Machine-learning estimates, not calculations

| Compound | Space group | Case | Functional | Remark | Result |
|---|---|---|---|---|---|
| β-Ga2O3 | C2/m | Sn on the Ga sublattice paired with Si on the O sublattice at nearest-neighbour distance | estimated HSE06 | shallow levels aren't counted | 0/-1 thermodynamic level (from VBM) 3.08 eV |
| Hf0.5Zr0.5O2 in hafnia's polar orthorhombic form, with Hf and Zr in alternate (001) planes | - | Ge on Zr's site next to Mg on Hf's site | estimated HSE06 | shallow levels aren't counted | ε(-2/-4) above the valence band maximum 4.46 eV |
| 3C-SiC | - | S_C-Be_i pair | ML-HSE06 | shallow levels aren't counted | transition level above valence band (+2/+1) 2.2 eV |
| polar orthorhombic HfO2 | Pca21 | complex of the Ti_Hf substitutional defect and Nb substituting for Hf at nearest-neighbour separation | ML-estimated HSE06 | shallow levels aren't counted | E(+3/+2) − E_VBM 0.31 eV |
| α-quartz SiO2 | - | Cu on the Si sublattice and a single As atom replacing Si on neighbouring sites | ML-predicted HSE06 | shallow levels aren't counted | 0/-1 level relative to the VBM 2.62 eV |
| hexagonal La2O3 | P-3m1 | Cl at a site normally held by O paired with the Ta_La substitutional defect at nearest-neighbour distance | estimated HSE06 | shallow levels aren't counted | transition level above valence band (+5/+3) 0.39 eV |
| beta-Si3N4 | P63/m | vacant N site beside P replacing a N atom | estimated HSE06 | shallow levels aren't counted | location of ε(+1/0) above the valence band edge 2.6 eV |
| diamond-cubic Ge | Fd-3m | Be substituting for Ge and substitutional Ag on the Ge site on neighbouring sites | ML-HSE06 | shallow levels aren't counted | (0/-1) level measured from the valence band maximum 0.09 eV |
| C | Fd-3m | nearest-neighbour pair of one Na atom in place of a host C atom and the S_C substitutional defect | ML-HSE06 | shallow levels aren't counted | E(-1/-2) − E_VBM 4.79 eV |
| bixbyite Y2O3 | - | nearest-neighbor pair of a Si_Y substitution and C replacing an O atom | surrogate HSE06 | shallow levels aren't counted | thermodynamic charge transition level (+1/0) from the valence band 3.45 eV |
| tetragonal SrTiO3 | - | Zn_Sr-Cu_i pair | surrogate HSE06 | shallow levels aren't counted | ε(+3/+2) − E_V 0.42 eV |
| silicon | - | Pt_Si-Re_Si pair | ML-estimated HSE06 | shallow levels aren't counted | 0/-1 ionization level above the VBM 0.96 eV |
| rock-salt MgO | - | Al on Mg's site next to Nb on Mg's site | ML-predicted HSE06 | shallow levels aren't counted | (0/-1) level measured from the valence band maximum 6.47 eV |
| wurtzite AlN | - | Ti_Al substitutional defect with Te occupying one N site as its nearest neighbour | surrogate HSE06 | shallow levels aren't counted | 0/-1 level, VBM-referenced 5.51 eV |
| crystalline InGaZnO4, with Ga and Zn ordered in rows | - | extra, interstitial Mn atom beside Sc substituting for Zn | estimated HSE06 | shallow levels aren't counted | energy of the +3/+2 transition above the valence band top 1.72 eV |
| h-BN | P63/mmc | vacant B site with Br at a site normally held by N as its nearest neighbour | ML-predicted HSE06 | shallow levels aren't counted | position of the +1/-1 level above the VBM 2.87 eV |
| cubic In2O3 | - | Li interstitial and the O vacancy on neighbouring sites | estimated HSE06 | shallow levels aren't counted | transition level above valence band (+2/+1) 2.27 eV |
| anatase TiO2 | I41/amd | Mo on Ti's site next to Y on Ti's site | estimated HSE06 | shallow levels aren't counted | (+2/+1) level measured from the valence band maximum 0.77 eV |
| α-GaN | - | B on Ga's site next to Si on N's site | surrogate HSE06 | shallow levels aren't counted | 0/-1 level relative to the VBM 1.7 eV |
| monoclinic ZrO2 | - | In_Zr-Mn_i complex | ML-predicted HSE06 | shallow levels aren't counted | thermodynamic charge transition level (+2/+1) from the valence band 2.16 eV |
| zinc-blende GaP | F-43m | Ta_Ga-W_Ga pair | estimated HSE06 | shallow levels aren't counted | (+2/+1) level measured from the valence band maximum 0.88 eV |
| 2H-WS2 | - | complex of an In_W substitution and a Cr_i interstitial | ML-predicted HSE06 | shallow levels aren't counted | 0/-1 thermodynamic level (from VBM) 1.37 eV |
| zinc-blende GaSb | - | V_Ga-Na_i complex | ML-HSE06 | shallow levels aren't counted | thermodynamic charge transition level (0/-1) from the valence band 0.04 eV |
| rhombohedral LaAlO3 | R-3c | substitutional iron on the aluminum sublattice paired with rhenium substituting for aluminum | surrogate HSE06 | shallow levels aren't counted | thermodynamic +1/0 level above the valence band 3.37 eV |
| θ-Al2O3 | - | one La atom in place of a host Al atom immediately neighbouring F on the O sublattice | surrogate HSE06 | shallow levels aren't counted | energy of the -1/-2 transition above the valence band top 6.56 eV |
| zinc-blende InP | - | complex of Si on the P site and a Ni interstitial | surrogate HSE06 | shallow levels aren't counted | transition level above valence band (0/-1) 0.8 eV |
| rutile SnO2 | P42/mnm | interstitial Be beside substitutional Ca on the Sn sublattice | surrogate HSE06 | shallow levels aren't counted | +1/0 ionization level above the VBM 0.46 eV |
| wurtzite ZnO | P63mc | complex of a Cl_O substitution and a Mn_i interstitial | ML-estimated HSE06 | shallow levels aren't counted | E(+4/+3) − E_VBM 0.19 eV |
| zinc-blende SiGe | - | Au on Ge's site next to interstitial N, an ordered alloy | estimated HSE06 | shallow levels aren't counted | ε(-1/-2) above the valence band maximum 0.9 eV |
| 2H-MoS2 | P63/mmc | Sc_Mo substitutional defect paired with one Ti atom in place of a host Mo atom at nearest-neighbour distance | estimated HSE06 | shallow levels aren't counted | energy of the -1/-2 transition above the valence band top 0.5 eV |